{"formula": "amorphous As67Al33 oxynitride with 37% N", "xc": "ML-r²SCAN", "remark": "a learned potential made the glass", "energy of formation (E_form) [eV atom⁻¹]": -1.65}
{"formula": "Mg1 Ni3 Ti2", "sg": "P4/mmm", "xc": "ML-r²SCAN", "plasma energy ħω_p [eV]": 4.08}